Rough figures, taken from calculations and perturbed at random

| Crystal | Space group | Case | Method | Binding energy of the complex formed via La_Hf(-1) + Mg_Hf(-2) → La_Hf–Mg_Hf(-3) [eV] |
|---|---|---|---|---|
| o-HfO2 | Pca21 | La on Hf's site next to Mg on Hf's site | approximate HSE06 | -0.1 |